# ML estimates for materials that may not exist (not simulated directly)

KNbO3(010) on top of AlGaAs2(112) [zincblende (110)] by ML-r2SCAN+rVV10 with HSE06 band edges -> VBM of KNbO3 relative to AlGaAs2 -3.60 eV
rhombohedral Ga2O3(10-11) on top of BaZnO2(01-12) by ML-r2SCAN+rVV10 with HSE06 band edges -> VBM of Ga2O3 relative to BaZnO2 -1.45 eV
ZrSe2(0001) on top of SrCaGe(001) by ML-r2SCAN+rVV10 with HSE06 band edges -> VBM of ZrSe2 relative to SrCaGe -0.52 eV
Sb2Te2Se(0001) on top of InP(110) by ML-r2SCAN+rVV10 with HSE06 band edges -> VBM of Sb2Te2Se relative to InP 0.46 eV
AlInAs2(100) [zincblende (110)] on top of SrN2O6(110) by ML-r2SCAN+rVV10 with HSE06 band edges -> VBM of AlInAs2 relative to SrN2O6 4.68 eV
tetragonal GeO2(110) on top of rhombohedral Al2O3(01-12) by ML-r2SCAN+rVV10 with HSE06 band edges -> VBM of GeO2 relative to Al2O3 0.45 eV
GeSe(001) on top of Li2ZrF6(10-10) by ML-r2SCAN+rVV10 with HSE06 band edges -> VBM of GeSe relative to Li2ZrF6 5.50 eV
KAuO2(010) on top of rhombohedral LaAlO3(11-20) by ML-r2SCAN+rVV10 with HSE06 band edges -> VBM of KAuO2 relative to LaAlO3 2.90 eV
SrSiO3(100) on top of pyrochlore Nd2Sn2O7(110), lattice match 2 by ML-r2SCAN+rVV10 with HSE06 band edges (remark: 4f levels left out) -> VBM of SrSiO3 relative to Nd2Sn2O7 -0.46 eV
In2Si2O7(110) on top of monoclinic Ga2O3(100) by ML-r2SCAN+rVV10 with HSE06 band edges -> VBM of In2Si2O7 relative to Ga2O3 -0.35 eV
Th3P4(110) on top of PbSe(110) by ML-r2SCAN+rVV10 with HSE06 band edges -> VBM of Th3P4 relative to PbSe -0.12 eV
GaSb(110) on top of InGaP2(100) [zincblende (110)] by ML-r2SCAN+rVV10 with HSE06 band edges -> VBM of GaSb relative to InGaP2 0.79 eV
I41/amd ThSiO4(110) on P42/mnm SnO2(110) by ML-r2SCAN+rVV10 with HSE06 band edges -> VBM of ThSiO4 relative to SnO2 -0.28 eV
Cmcm InBr(110) on Pnma GdGaO3(001) by ML-r2SCAN+rVV10 with HSE06 band edges (remark: 4f levels left out) -> VBM of InBr relative to GdGaO3 2.85 eV
AgI(110) on top of ZnTe(110) by ML-r2SCAN+rVV10 with HSE06 band edges -> VBM of AgI relative to ZnTe -0.60 eV
GdInO3(10-10) on top of hexagonal MoTe2(0001) by ML-r2SCAN+rVV10 with HSE06 band edges (remark: 4f levels left out) -> VBM of GdInO3 relative to MoTe2 -1.15 eV